According to ML-r²SCAN+rVV10, BeGa₂GeP₄ (I4̄2m, tetragonal) (temperature: 300) has a mean κ_lat at 300 K with no phonon–isotope scattering (r2SCAN phonon BTE) of 64 W/mK. At the ML-r2SCAN level, LuBO₃ (C2/c, monoclinic) (at 300 K) shows an isotopically pure lattice thermal conductivity of 5.0 W/mK. According to ML-r²SCAN+rVV10, LiCd₂GaSe₄ (P1, triclinic) has a mean κ_lat at 300 K with no phonon–isotope scattering (r2SCAN phonon BTE) of 3.7 W/mK. According to ML-r2SCAN, Na₃Sc₂TiS₆ (C2/m, monoclinic) has a mean κ_lat at 300 K with no phonon–isotope scattering (r2SCAN phonon BTE) of 4.0 W/mK. According to ML-r2SCAN, ScAsS₄ (I4₁/amd, tetragonal) (at 300 K) has an isotopically pure lattice thermal conductivity of 2.66 W/mK. According to ML-r2SCAN, Nd₄GaSbS₉ (Aea2, orthorhombic) (at 300 K) has an isotopically pure lattice thermal conductivity of 1.11 W/mK. According to ML-r²SCAN+rVV10, Cs₂CuCl₃ (C2/c, monoclinic) (temperature: 300) has a mean κ_lat at 300 K with no phonon–isotope scattering (r2SCAN phonon BTE) of 0.45 W/mK. According to ML-r²SCAN+rVV10, K₂ScSb₃Se₄ (R3̄m, rhombohedral) (at 300 K) has an isotopically pure lattice thermal conductivity of 1.35 W/mK. At the ML-r²SCAN+rVV10 level, Cd₂SnBr₆ (Fdd2, orthorhombic) (at 300 K) shows an isotopically pure lattice thermal conductivity of 0.44 W/mK. At the ML-r2SCAN level, MgCd₄O₅ (I4̄, tetragonal) shows a mean κ_lat at 300 K with no phonon–isotope scattering (r2SCAN phonon BTE) of 8.3 W/mK. At the ML-r²SCAN+rVV10 level, Ca₂Sc₃GaSi₂As₄S₁₈ (Pc, monoclinic) (at 300 K) shows an isotopically pure lattice thermal conductivity of 0.69 W/mK. According to ML-r²SCAN+rVV10, Ba2SiSe4 (P21/m) (at 300 K) has an isotopically pure lattice thermal conductivity of 0.84 W/mK. According to ML-r²SCAN+U, Na4Li2Al3Fe3O12 (Pc) (at 300 K) has an isotopically pure lattice thermal conductivity of 4.7 W/mK. According to ML-r2SCAN, Na₂O (Fm3̄m, cubic) (at 300 K) has an isotopically pure lattice thermal conductivity of 10.2 W/mK. According to ML-r2SCAN, Ba₃Mg₂Si₂N₆ (C2/c, monoclinic) (at 300 K) has an isotopically pure lattice thermal conductivity of 4.4 W/mK. At the ML-r2SCAN level, HoLu₇Ta₈O₃₂ (C2, monoclinic) (at 300 K) shows an isotopically pure lattice thermal conductivity of 3.3 W/mK. According to ML-r2SCAN, NiGeTeO6 (P312) (at 300 K) has an isotopically pure lattice thermal conductivity of 15.6 W/mK. According to ML-r2SCAN, CaB₈O₁₁(OH)₄ (P2₁, monoclinic) (at 300 K) has an isotopically pure lattice thermal conductivity of 2.54 W/mK. According to ML-r²SCAN+rVV10, TlPbInO3 (Cc) (temperature: 300) has a mean κ_lat at 300 K with no phonon–isotope scattering (r2SCAN phonon BTE) of 1.81 W/mK. At the ML-r2SCAN level, Zn₂AsN₃ (Imm2, orthorhombic) (temperature: 300) shows a mean κ_lat at 300 K with no phonon–isotope scattering (r2SCAN phonon BTE) of 49 W/mK. According to ML-r2SCAN, Zn2AlO2N (R3m) (temperature: 300) has a mean κ_lat at 300 K with no phonon–isotope scattering (r2SCAN phonon BTE) of 44 W/mK. According to ML-r²SCAN+rVV10, TlInSiP₄ (P1̄, triclinic) has a mean κ_lat at 300 K with no phonon–isotope scattering (r2SCAN phonon BTE) of 1.57 W/mK. According to ML-r2SCAN, CuRhSnSe₄ (Imma, orthorhombic) (at 300 K) has an isotopically pure lattice thermal conductivity of 6.0 W/mK. At the ML-r2SCAN level, SrGa₂As₂ (P2/m, monoclinic) shows a mean κ_lat at 300 K with no phonon–isotope scattering (r2SCAN phonon BTE) of 4.6 W/mK.